# Properties predicted by machine learning for known or invented materials (not simulated directly)

SrMgZrPtO6 (I4/m) was studied in ML-r2SCAN meta-GGA, where its infrared intensity I_IR of the strongest IR-active phonon equals 2150 km/mol. B₃AlO₆ (Cmc2₁) was studied in ML-r2SCAN meta-GGA, where its F_vib(600 K) equals 70 meV/atom. C₆H₁₁NO₂ (P1̄) was studied in ML-r2SCAN meta-GGA, where its highest zone-centre LO frequency equals 3357 cm^-1. Rb₂POF₅ (I4mm) was studied in ML-r2SCAN meta-GGA, where its electron DOS effective mass equals 0.58 m_e.